Estimates for ideal, clean interfaces

ML-estimated r2SCAN+rVV10 predicts that fcc palladium(111) on a palmierite-type Ba$_{3}$P$_{2}$O$_{8}$(0001) substrate (remark: this method failed a lab check: work of separation) has a work of separation (WoS) of 0.6 J/m2.
ML-estimated r2SCAN+rVV10 predicts that P41212 SiO2(101) on Pnma MgB4(100) has a work of separation (WoS) of 1.9 J/m2.
ML-estimated r2SCAN+rVV10 gives lanthanum(001) deposited on rock salt-type scandium nitride (001) (remark: this method failed its lab check) an interfacial cleavage energy of 1.3 J/m2.
ML-estimated r2SCAN+rVV10 predicts that hexagonal zirconium diboride (11$\bar{2}$0) on a rutile iridium oxide (101) substrate has a work of separation (WoS) of 4.2 J/m2.
ML-estimated r2SCAN+rVV10 predicts that RuAl(110) on Li3PO4(110) (lithiophosphate structure) (remark: this method failed a lab check: a work of adhesion's change between two substrates) has an interfacial cleavage energy of 0.5 J/m2.
ML-estimated r2SCAN+rVV10 gives I4/mmm Pa(101) on Pbcn MgNb2O6(110) (remark: this method failed a lab check: work of separation) a work of separation (WoS) of 3.5 J/m2.
ML-estimated r2SCAN+rVV10 gives P-3m1 Ag2F(10-10) on Imma Zn2SnO4(001) [spinel (100)] (remark: this method failed a lab check: work of separation) a work of separation (WoS) of 1.8 J/m2.
ML-estimated r2SCAN+rVV10 predicts that AgMg(110) on Mo-ended MoB2(0001) (rhombohedral MoB2 structure) (remark: this method has passed no lab check, and failed one on pairs that react) has an interfacial cleavage energy of 3.1 J/m2.
ML-estimated r2SCAN+rVV10 predicts that hexagonal niobium diboride (10$\bar{1}$1) on a trigonal lithium hexafluorozirconate (10$\bar{1}$0) substrate (remark: this method failed a lab check: work of separation) has a work of separation (WoS) of 0.3 J/m2.
ML-estimated r2SCAN+rVV10 gives rutile iridium oxide (110) on a rhombohedral diyttrium carbide (0001) substrate a work of separation (WoS) of 5.3 J/m2.
ML-estimated r2SCAN+rVV10 predicts that D03 triiron silicide (111) on an oP$_{10}$-CrB$_{4}$(001) substrate has a work of separation (WoS) of 4.6 J/m2.
ML-estimated r2SCAN+rVV10 predicts that rhombohedral Bi$_{2}$GeTe$_{4}$(0001) on a post-perovskite CaPtO$_{3}$(010) substrate has a work of separation (WoS) of 0.8 J/m2.
ML-estimated r2SCAN+rVV10 predicts that P4/mmm TaRu(110) on P63/mmc MoS2(0001) (remark: this method failed a lab check: work of separation) has a work of separation (WoS) of 1.8 J/m2.
ML-estimated r2SCAN+rVV10 predicts that Ccce AuSn4(010) on P6/mmm ZrB2(10-11) has a work of separation (WoS) of 1.9 J/m2.
ML-estimated r2SCAN+rVV10 predicts that tetragonal molybdenum disilicide (101) on an antiperovskite Ti$_{3}$AlN(100) substrate has a work of separation (WoS) of 3.3 J/m2.
ML-estimated r2SCAN+rVV10 gives CrB-type tantalum monoboride (010) on a cubic tantalum carbide (100) substrate a work of separation (WoS) of 6.1 J/m2.
ML-estimated r2SCAN+rVV10 gives P63/mmc Tb(10-11) on Fm-3m Al(100) a work of separation (WoS) of 2.5 J/m2.
ML-estimated r2SCAN+rVV10 gives tetragonal Nb$_{3}$B$_{2}$(100) on a hcp osmium(0001) substrate a work of separation (WoS) of 5.6 J/m2.
ML-estimated r2SCAN+rVV10 gives orthorhombic ditungsten carbide (010) on a tetragonal Ir$_{3}$Si(101) substrate a work of separation (WoS) of 5.3 J/m2.
ML-estimated r2SCAN+rVV10 gives D03 triiron silicide (110) on a cubic strontium sulfide (100) substrate (remark: this method failed a lab check: work of separation) a work of separation (WoS) of 0.9 J/m2.
ML-estimated r2SCAN+rVV10 gives bcc chromium(110) on a C15 LuIr$_{2}$(100) substrate a work of separation (WoS) of 4.4 J/m2.
ML-estimated r2SCAN+rVV10 predicts that bcc potassium(111) on a hexagonal tungsten carbide (11$\bar{2}$0) substrate has a work of separation (WoS) of 1.3 J/m2.
ML-estimated r2SCAN+rVV10 gives tetragonal bismuth oxyfluoride (001) on a trigonal hafnium diselenide (0001) substrate a work of separation (WoS) of 0.3 J/m2.
ML-estimated r2SCAN+rVV10 gives cubic ErAuSn(110) on a tetragonal copper indium diselenide (110) substrate a work of separation (WoS) of 1.5 J/m2.